These calculated values have been blurred a little, so none is exact

ordered Hf₀.₅Zr₀.₅O₂ (Pc), F-on-O substitution next to a La-on-Hf substitution, an ordered alloy / approximate HSE06 / transition level above valence band (+1/0): 0.61 eV